ML-r²SCAN+rVV10 gives Zn2Hg2BaO4S (space group P21/c, monoclinic) a bulk modulus of 62 GPa. ML-r²SCAN+rVV10 gives Ba6Nb6InS15 (space group P63/m) a bulk modulus of 63 GPa. ML-DFT-r2SCAN gives Pd6Ir8ZnBa4O (space group R3m, rhombohedral) a bulk modulus of 136 GPa. ML-DFT-r2SCAN predicts that TaV14Ru (space group P4/mmm) has a bulk modulus of 188 GPa.